Surrogate-model predictions

Task: estimate the estimated r2SCAN+rVV10 result for cubic RuSi(110)/cubic CdF2(110).
Answer: ideal work of separation 1.3 J m⁻²

Q: What does estimated r2SCAN+rVV10 give for D8m V5Si3(100)/tetragonal Nb4N5(001)?
A: The ideal work of separation is 3.5 J m⁻².

Q: What does estimated r2SCAN+rVV10 give for Pm-3m BaMoO3(110) on I41/amd Sn(110)?
A: The ideal work of separation is 0.9 J m⁻².

Task: estimate the estimated r2SCAN+rVV10 result for Re(0001) on Ti-ended Ti3SiC2(0001) (312 MAX structure) (remark: this method has passed no lab check, and failed one on pairs that react).
Answer: ideal work of separation 5.2 J m⁻²